A fitted model's guesses for known or invented materials (not simulated directly):

Formula & Space group & Case & Method & Remark & Result \\
\hline
LaGaGeS4 & P21 & - & ML-r2SCAN+rVV10 and r2SCAN & - & longitudinal piezoelectric g constant maximised over direction 44 mV m/N \\
BaAl$_{3}$Zn$_{2}$N$_{5}$ & C2/c, monoclinic & - & ML-r2SCAN & - & ΔE(VB1–VB2) 0.042 eV \\
Zn$_{3}$TeS$_{2}$ & Cc, monoclinic & Ni incorporated on the Zn sublattice, in the growth that favours it most & ML-r2SCAN with HSE06 band edges & further charges may be stable & defect formation energy ΔH$_{D}$,q (q = +2, E$_{F}$ = E$_{V}$) 1.02 eV \\
Y$_{2}$Ni$_{3}$ZnSn$_{4}$ & P-4m2, tetragonal & - & ML-r2SCAN & - & √⟨v_F²⟩ 6.33 ×10⁵ m/s \\
ZnCdSi$_{2}$As$_{2}$N$_{2}$ & Cm, monoclinic & at 300 K & ML-r2SCAN & - & four-phonon percentage of the total scattering rate of heat-carrying phonons 8.6 \\
Tm2InPt2W & P-4 & - & ML-r2SCAN & - & electronic DOS g(E$_{F}$) 0.65 per eV per atom \\
SrSnAl & P-62m, hexagonal & - & ML-r2SCAN & - & L* 79.4 \\
TiO$_{2}$ (110) [P4$_{2}$/mnm] covered by cubic HgF$_{2}$ (110) & - & - & ML-r2SCAN+rVV10 & - & d$_{min}$ (film–substrate) 1.86 angstrom \\